Estimated by a model fitted to DFT

Task: estimate the ML-HSE06 result for the Li_Al-N_i complex in zinc blende AlAs.
Answer: binding energy for (Li_Al-N_i)⁰ from Li_Al⁻ + N_i⁺ (positive means attraction) 1.23 eV

Task: estimate the ML-HSE06 result for the Li_i-N_i complex in 2H-WS2.
Answer: binding energy for (Li_i-N_i)²⁺ from Li_i⁺ + N_i⁺ (positive means attraction) -0.04 eV

Task: estimate the ML-estimated HSE06 result for the Si_Hf-Fe_i complex in baddeleyite-type HfO2.
Answer: binding energy for (Si_Hf-Fe_i)⁴⁺ from Si_Hf⁰ + Fe_i⁴⁺ (positive means attraction) 1.74 eV

Task: estimate the estimated HSE06 result for interstitial Ru diffusion in wurtzite GaN (q=0).
Answer: migration barrier 1.42 eV